Estimated by a model fitted to DFT

We ran ML-HSE06 on interstitial Fe beside Zr at a Si site in orthorhombic Si2N2O and found that its binding energy of the pair in charge state +1 is 0.43 eV.